A fitted model's guesses (not simulated directly).

With ML-r²SCAN, we obtain for NdCo2In (Pmma) a plasma energy of 2.73 eV. With ML-r²SCAN, we obtain for Ta$_{2}$TiGe$_{6}$ (C222) a plasma energy of 4.26 eV. Calculations on In$_{3}$PdCd$_{2}$Y$_{3}$ (P-62m) with ML-r²SCAN yield a plasma energy of 3.28 eV. Calculations on ZnRh$_{6}$Ru (P4/mmm) with ML-r²SCAN yield a plasma energy of 5.10 eV. With ML-r²SCAN, we obtain for Cu$_{3}$RhH (Imma) a plasma energy of 5.24 eV. Calculations on Bi$_{3}$Ca$_{4}$Sr$_{2}$F$_{2}$ (I4/mcm) with ML-r2SCAN+rVV10 yield a plasma energy of 1.58 eV. Calculations on La$_{3}$Ca$_{4}$Si$_{4}$Ge$_{6}$ (C2/m) with ML-r²SCAN yield a plasma energy of 2.24 eV. With ML-r²SCAN, we obtain for Ti$_{2}$Sc (Cmcm) a plasma energy of 2.28 eV. With ML-r²SCAN, we obtain for PdTe$_{8}$ (I4/mmm) a plasma energy of 5.75 eV. Calculations on GaAg$_{3}$Mg$_{4}$ (P4/mmm) with ML-r2SCAN, from the Fermi surface yield a ⟨ω$_{p}$⟩ of 7.50 eV. With ML-r²SCAN, we obtain for AcTi$_{5}$C$_{5}$ (C2/m) a plasma energy of 2.67 eV. Calculations on Cr$_{2}$Y$_{4}$Si$_{3}$C$_{3}$ (C2/c) with ML-r²SCAN yield a plasma energy of 1.52 eV. With ML-r²SCAN, we obtain for In$_{2}$Sr$_{3}$Ba$_{2}$ (C2/m) a plasma energy of 1.75 eV. Calculations on ZrScY$_{2}$S$_{6}$ (P2$_{1}$/c) with ML-r2SCAN+rVV10 yield a plasma energy of 1.70 eV. Calculations on CoIrCuGe (F-43m) with ML-r²SCAN yield a plasma energy of 4.79 eV. With ML-r²SCAN, we obtain for AgCu$_{8}$Ga$_{6}$Zn$_{5}$Sc$_{6}$ (Amm2) a plasma energy of 3.30 eV. Calculations on TcAg$_{2}$NaBr$_{8}$ (Cm) with ML-r2SCAN+rVV10 yield a plasma energy of 1.11 eV. Calculations on V$_{5}$Rh$_{3}$U$_{2}$ (Ibam) with ML-r²SCAN yield a plasma energy of 1.81 eV. Calculations on Mn$_{10}$GaSiPd$_{8}$ (P-4m2) with ML-r²SCAN yield a plasma energy of 2.78 eV. Calculations on RhNiTc$_{6}$ (I-43m) with ML-r²SCAN yield a plasma energy of 4.20 eV. Calculations on W$_{5}$Pd$_{4}$FeCr$_{5}$ (P4/mmm) with ML-r²SCAN yield a plasma energy of 3.20 eV. With ML-r²SCAN, we obtain for AlZrRh$_{2}$ (Fm-3m) a plasma energy of 4.50 eV. With ML-r²SCAN, we obtain for Zn$_{2}$Cu$_{3}$Si$_{2}$ (Pmmm) a plasma energy of 6.92 eV. With ML-r²SCAN, we obtain for Cs$_{6}$SeBr (C2/m) a r2SCAN plasma frequency of 1.72 eV.